# Estimates from a network trained on simulations for real and hypothetical materials (not simulated directly)

Task: estimate the ML-DFT (r2SCAN) result for the HfCr<sub>5</sub>P<sub>6</sub> (001) surface (space group P2/m).
Answer: WF 5.05 eV

Q: What does ML-r2SCAN+rVV10 give for the CaNTe (011) surface (space group P2<sub>1</sub>/c)?
A: The ionization potential (IP) is 4.86 eV.

Task: estimate the ML-r2SCAN, quasi-harmonic to first order result for Sm5Cu7Ir2Pd2Au6 (space group P-3m1).
Answer: direction-averaged linear expansion coefficient α<sub>L</sub>(300 K) computed with the r2SCAN functional 13.4 10⁻⁶/K

Q: What does ML-r2SCAN with HSE06 band edges give for Ho at the Sr position (Ho<sub>Sr</sub>) in SrSnS<sub>3</sub> (space group Pnma) (growth conditions most conducive to defect formation) (remark: further charges may be stable)?
A: The formation energy with the Fermi level at midgap is -0.02 eV.